Machine-learning estimates, not calculations

A15 tungsten(111)/vanadium pentoxide (001) junction by ML-estimated r2SCAN+rVV10 (remark: this method failed a lab check: work of separation) => interface separation energy 3.3 J m⁻²
P63/mmc Co(10-11) on P63/mmc BN(0001) by ML-estimated r2SCAN+rVV10 (remark: this method failed a lab check: work of separation) => interface separation energy 0.36 J m⁻²
magnesium silicon arsenide (001)/barium tungstate (001) junction by ML-estimated r2SCAN+rVV10 => interface separation energy 0.85 J m⁻²
dinickel germanide (100)/thorium monoselenide (100) junction by ML-estimated r2SCAN+rVV10 => interface separation energy 2.13 J m⁻²